The (01-18) surface of Sr2Zr2Zn3Ga2Au5 (R-3m) was studied in ML-DFT (r2SCAN), where its isotropic surface stress f (tensile positive) equals 0.92 N/m.
Within ML-DFT (r2SCAN), the tetragonal Zr3Pt (110) surface (P4/mmm, #123) is found to have an isotropic surface stress f (tensile positive) of 1.99 N/m.
Within ML-DFT (r2SCAN), the trigonal AlInTeO6 (11-20) surface (P-31c, #163) is found to have an isotropic surface stress f (tensile positive) of 1.07 N/m.
Within ML-DFT (r2SCAN), the (101) surface of Sc5InGe2 (I4/mcm) is found to have an isotropic surface stress f (tensile positive) of 0.65 N/m.